Formula & Functional & Remark & Electron barrier [eV] \\
\hline
P6/mmm LaCu2(10-10) on Pnma BaCl2(101) & ML-r²SCAN+rVV10 with HSE06 band edges & this method failed a lab check & 1.58 \\
tetragonal ZrH$_2$(101) contact to trigonal SrMg$_2$Bi$_2$(0001) & ML-r²SCAN+rVV10 with HSE06 band edges & this method failed a lab check & 0.37 \\
hexagonal WN(0001) contact to cubic LaP(100) & ML-r²SCAN+rVV10 with HSE06 band edges & this method failed a lab check & -0.46 \\
cubic LuMg(110) contact to C-type Dy$_2$O$_3$(110) & ML-r²SCAN+rVV10 with HSE06 band edges & this method failed a lab check; 4f levels left out & 0.82 \\
monoclinic Pt$_3$Si(110) contact to rhombohedral CuRhO$_2$(10-14) & ML-r²SCAN+rVV10 with HSE06 band edges & this method failed a lab check & 1.37 \\
hexagonal PtSb(10-10) contact to rhombohedral TlSbTe$_2$(01-12) & ML-r²SCAN+rVV10 with HSE06 band edges & this method failed a lab check & 0.08 \\
α-Ta(100) contact to tetragonal BaTiO$_3$(100) & ML-r²SCAN+rVV10 with HSE06 band edges & this method failed a lab check & 0.21 \\
NaCl-type HoAs(100) contact to palmierite-type Sr$_3$V$_2$O$_8$(0001) & ML-r²SCAN+rVV10 with HSE06 band edges & this method failed a lab check; 4f levels left out & 0.95 \\
tetragonal CuMnAs(001) contact to rhombohedral LaAlO$_3$(10-14) & ML-r²SCAN+rVV10 with HSE06 band edges & this method failed a lab check & 1.32 \\
hexagonal NbSi$_2$(10-11) contact to cubic NbRuSb(110) & ML-r²SCAN+rVV10 with HSE06 band edges & this method failed a lab check & 0.29 \\
rhombohedral BaSnF6(10-10) with an orthorhombic Hf3AlN(001) overlayer & ML-r²SCAN+rVV10 with HSE06 band edges & this method failed a lab check & 0.56 \\
Pmmn Ag3Sn(001) on P21/c Ag2SiS3(001) & ML-r²SCAN+rVV10 with HSE06 band edges & this method failed a lab check & 1.18 \\
1T-PdTe$_2$(0001) contact to rhombohedral NaLuS$_2$(0001), coincidence cell 2 & ML-r²SCAN+rVV10 with HSE06 band edges & this method failed a lab check & 2.91 \\
I41/amd Mo2N(100) on I41/amd ThCl4(001), fit 2 & ML-r²SCAN+rVV10 with HSE06 band edges & this method failed a lab check & 0.73 \\
tetragonal FePt(001) contact to tetragonal HfO$_2$(101) & ML-r²SCAN+rVV10 with HSE06 band edges & this method failed a lab check & 2.02 \\
L21 Co$_2$FeAl(110) contact to orthorhombic CaTiO$_3$(100) & ML-r²SCAN+rVV10 with HSE06 band edges & this method failed a lab check & 0.24 \\
AlB2-type YSi$_2$(10-11) contact to tetragonal Cu$_2$HgGeS$_4$(110) & ML-r²SCAN+rVV10 with HSE06 band edges & this method failed a lab check & 0.30 \\
fcc Au(111) contact to orthorhombic RuSb$_2$(101) & ML-r²SCAN+rVV10 with HSE06 band edges & this method failed a lab check & 0.30 \\
hexagonal WC(10-11) contact to tetragonal LaOCl(001) & ML-r²SCAN+rVV10 with HSE06 band edges & this method failed a lab check & 1.21 \\
hexagonal Ti(0001) contact to tetragonal ScPO$_4$(100) & ML-r²SCAN+rVV10 with HSE06 band edges & this method failed a lab check & 1.51 \\
cubic Fe(111) contact to tetragonal BaTiO$_3$(110) & ML-r²SCAN+rVV10 with HSE06 band edges & this method failed a lab check & 0.10 \\
tetragonal TaTe$_4$(100) contact to rhombohedral SrCN$_2$(01-12) & ML-r²SCAN+rVV10 with HSE06 band edges & this method failed a lab check & 3.69 \\
hexagonal NiAs(10-10) contact to tetragonal BaAl$_2$Te$_4$(100) & ML-r²SCAN+rVV10 with HSE06 band edges & this method failed a lab check & 0.72 \\
fcc Ni(100) contact to rhombohedral Ge$_4$As$_2$Te$_7$(0001) & ML-r²SCAN+rVV10 with HSE06 band edges & this method failed a lab check & 0.07 \\
fcc Cu(111) contact to antifluorite Na$_2$O(100) & ML-r²SCAN+rVV10 with HSE06 band edges & this method failed a lab check & 2.56 \\
hexagonal V$_2$AlC(0001) contact to spinel ZnRh$_2$O$_4$(110) & ML-r²SCAN+rVV10 with HSE06 band edges & this method failed a lab check & 1.29 \\
hexagonal Zr(0001) contact to orthorhombic CsPbBr$_3$(010) & ML-r²SCAN+rVV10 with HSE06 band edges & this method failed a lab check & 0.87 \\
hcp Os(10-10) contact to fluorite ThO$_2$(111), coincidence cell 2 & ML-r²SCAN+rVV10 with HSE06 band edges & this method failed a lab check & 2.76 \\
fcc Pt(111) contact to orthorhombic Ag$_3$PS$_4$(010) & ML-r²SCAN+rVV10 with HSE06 band edges & this method failed a lab check & 1.36 \\
orthorhombic Nb$_3$B$_4$(001) contact to tetragonal SnO$_2$(100) & ML-r²SCAN+rVV10 with HSE06 band edges & this method failed a lab check & -0.47 \\
hexagonal Nb$_2$AlC(0001) contact to cubic TlBr(110) & ML-r²SCAN+rVV10 with HSE06 band edges & this method failed a lab check & 0.09 \\
Fm-3m ErAs(100) on Fm-3m AgBr(100) & ML-r²SCAN+rVV10 with HSE06 band edges & this method failed a lab check; 4f levels left out & 0.47 \\